Ca4O9Ta2 (No. 60) by ML-r2SCAN+U → E_f -3.4 eV per atom
Bi2Au4AgSn3 (I-42m) by ML-r²SCAN → E_f 0.0 eV per atom
Ga11Rh2Ta7 (No. 164) by ML-r²SCAN → E_f -0.3 eV per atom
N3Ni8Zn2 (No. 65) by ML-r²SCAN → E_f 0.0 eV per atom